Provenance: each value below was estimated by a machine-learned model emulating the named method, and none was calculated or measured. Some random noise has been added.

What does ML-estimated HSE06 give for the pair binding energy of Hf at a site normally held by Ge and the As_Si substitutional defect side by side in SiGe, ordered as zinc blende (the real alloy is random) (remark: all defects neutral)? about 1.2 eV.
Modelling In at a site normally held by Si at the interface between CuTe (relaxed from COD 1526237) and Si(001) (remark: an idealized interface) with ML-estimated r2SCAN, one finds that the dopant segregation energy (best interface site relative to the semiconductor interior, negative if the interface is preferred) is -1.27 eV.
If you need the pair binding strength (energy by which the neutral pair lies below its separate neutral constituents) for the nearest-neighbour pair of the Co interstitial and Br occupying one O site in ZnO, ML-estimated HSE06 gives -0.3 eV.
The defect-pair binding energy (all species neutral, positive for attraction) obtained with ML-estimated HSE06 for the P_O substitutional defect next to Sb on the O sublattice in α-Al2O3 is 2.38 eV.
The ML-estimated HSE06 number for the binding energy (separated minus paired, all defects neutral) of Sc at a site normally held by Si directly beside the P_Si substitutional defect in SiGe (F-43m) is 1.2 eV.
The table lists the ML-estimated HSE06 neutral-pair binding energy (positive when the pair is more stable than its separate neutral parts) for interstitial Ru next to a single Pd interstitial in AlN (P63mc) as 1.8 eV.
Question: For the 1NN complex of the Mn-on-Mo substitution with a single Ag adatom in monolayer MoS2, what is the pair stabilization energy (energy saved by combining two neutral defects into a neutral complex) in ML-estimated HSE06? Answer: about 1.5 eV.
In the case of a single Zn interstitial at the plane of contact between VCoSi and Si(111) (remark: an idealized interface), the interface segregation energy from ML-estimated r2SCAN is about -1.6 eV.
